ML-r2SCAN with HSE06's shift predicts that PbO-B2O3 glass (molar ratio 96.4:3.6) (remark: a learned potential made the glass; this method failed a lab check) has a predicted Eg (Tauc) of 2.69 eV.

ML-r2SCAN with HSE06's shift gives amorphous Si54Al46 oxynitride with 34% N (remark: a learned potential made the glass; this method failed a lab check) a predicted Eg (Tauc) of 5.36 eV.

ML-r2SCAN with HSE06's shift gives Si0.86B0.09Mg0.05O1.01N0.59 glass (remark: a learned potential made the glass; this method failed a lab check) a predicted Eg (Tauc) of 5.34 eV.

ML-r2SCAN with HSE06's shift gives Sn0.51Si0.49O0.8N0.8 glass (remark: a learned potential made the glass; this method failed a lab check) a predicted Eg (Tauc) of 2.86 eV.

ML-r2SCAN with HSE06's shift gives amorphous Bi95Zr5 oxide (remark: a learned potential made the glass; this method failed a lab check) a predicted Eg (Tauc) of 2.97 eV.

ML-r2SCAN with HSE06's shift predicts that SiO2-doped GeO2 glass (20 mol% SiO2) (remark: a learned potential made the glass; this method failed a lab check) has a predicted Eg (Tauc) of 5.16 eV.

ML-r2SCAN with HSE06's shift predicts that Si0.71Al0.13Zr0.1Ge0.06O0.83N0.74 glass (remark: a learned potential made the glass; this method failed a lab check) has a predicted Eg (Tauc) of 3.91 eV.

ML-r2SCAN with HSE06's shift gives glassy Si–Mg–Y–O–N (27.6 at.% Si, 9.9 at.% Mg, 3.7 at.% Y, 35.3 at.% O and 23.5 at.% N) (remark: a learned potential made the glass; this method failed a lab check) a predicted Eg (Tauc) of 5.04 eV.